Estimates from a network trained on simulations for materials that may not exist (not calculations).

[ML-DFT (r2SCAN)] V₅Pt₂B₈ in P3̄m1: DOS at the Fermi level = 0.411 per eV per atom